Surrogate-model predictions

With estimated HSE06 hybrid DFT, we obtain for diffusion of interstitial Te in θ-Al2O3 (doubly positive) a migration barrier of 1.01 eV. With estimated HSE06 hybrid DFT, we obtain for a nearest-neighbor Mg_C–P_C pair in 4H-CSi (remark: shallow levels aren't counted) a transition level above valence band (+2/+1) of 0.65 eV. Calculations on Au migration by the interstitial mechanism in YOF in R-3m (rhombohedral, charge +1) with ML-r2SCAN meta-GGA yield a migration barrier of 1.31 eV. With ML-r2SCAN meta-GGA, we obtain for v_Mg-mediated Nb_Mg diffusion in rock-salt MgO (doubly negative) a migration barrier of 2.68 eV. Calculations on a nearest-neighbor Cu_W–O_Se pair in 2H-Se2W in No. 194 with ML-HSE06 hybrid DFT yield a binding energy (positive if they attract) (Fermi level at the conduction band's bottom) of 0.22 eV. Calculations on diffusion of interstitial W in bixbyite O3Sc2 (net charge +4) with ML-estimated r2SCAN meta-GGA yield a migration barrier of 2.37 eV. With ML-predicted HSE06 hybrid DFT, we obtain for a nearest-neighbor Ta_Hf–W_Hf pair in monoclinic HfO2 (remark: shallow levels aren't counted) a transition level above valence band (+1/0) of 4.5 eV. Calculations on a nearest-neighbor Cu_i–K_i pair in monoclinic Ga2O3 with ML-estimated HSE06 hybrid DFT (remark: shallow levels aren't counted) yield a transition level above valence band (+3/+2) of 1.5 eV. With estimated HSE06 hybrid DFT, we obtain for a nearest-neighbor Sc_B–v_B pair in h-BN in No. 194 (remark: shallow levels aren't counted) a transition level above valence band (0/-1) of 2.35 eV. With ML-estimated HSE06 hybrid DFT, we obtain for a defect pair of vanadium at a substitutional site and Na in an interstitial position in diamond cubic Si a binding energy (positive if they attract) (vanadium_Si(-1) + Na_i(+1) → vanadium_Si–Na_i(0)) of 0.76 eV. Calculations on a nearest-neighbor S_O–Sn_In pair in c-In2O3 with ML-HSE06 hybrid DFT yield a binding energy (positive if they attract) (between neutral defects) of -0.02 eV. Calculations on Cr migration by the interstitial mechanism in WS2 in P63/mmc (bulk 2H, charge +2) with estimated r2SCAN meta-GGA yield a migration barrier of 1 eV.